Machine-learning estimates, not calculations

## P-6m2 TaN(10-10) on Fm-3m SrSe(100)
ML-estimated r²SCAN+rVV10 results
remark: this method failed a lab check: work of separation
work of separation: 0.6 J/m²

## TiN(001) coating on fluorite-type BaF2(111)
ML-estimated r²SCAN+rVV10 results
remark: this method failed a lab check: a work of adhesion's change between two substrates
work of separation: 0.64 J/m²

## I41/a BaWO4(101) on I4/mmm BaO2(110)
ML-estimated r²SCAN+rVV10 results
work of separation: 0.55 J/m²

## Pnma SrTa2O6(100) on R-3c LaAlO3(11-20)
ML-estimated r²SCAN+rVV10 results
work of separation: 3.21 J/m²

## Al3Sc(111) coating on molybdite-type MoO3(100)
ML-estimated r²SCAN+rVV10 results
remark: this method failed a lab check: a work of adhesion's change between two substrates
work of separation: 2.67 J/m²

## Sr(111) on MoN(0001) (δ-MoN structure)
ML-estimated r²SCAN+rVV10 results
remark: this method has passed no lab check, and failed one on pairs that react
work of separation: 2.76 J/m²

## Mo2N(001)/LaZn5(10-10)
ML-estimated r²SCAN+rVV10 results
work of separation: 2.76 J/m²

## RbDyO2(0001)/CsCl(100)
ML-estimated r²SCAN+rVV10 results
work of separation: 0.28 J/m²

## Fm-3m Pd(111) on Pm-3m VIr3(111)
ML-estimated r²SCAN+rVV10 results
work of separation: 4.88 J/m²

## Nb(110)/Ta2AlC(0001)
ML-estimated r²SCAN+rVV10 results
work of separation: 5.52 J/m²

## RbNdS2(10-14)/RbDyO2(10-14)
ML-estimated r²SCAN+rVV10 results
work of separation: 0.68 J/m²

## Ca(111) coating on HfO2(110) (polar orthorhombic hafnia type)
ML-estimated r²SCAN+rVV10 results
remark: this method failed a lab check: a work of adhesion's change between two substrates
work of separation: 1.7 J/m²